These calculated values have been blurred a little, so none is exact

monoclinic HfO₂, defect pair of a Ca-for-Hf substitution and a La-for-Hf substitution
functional: approximate HSE06
remark: the host may rearrange around Ca_Hf–La_Hf(0); the host may rearrange around Ca_Hf(0)
association energy (positive means attraction) for neutral defects: 0.95 eV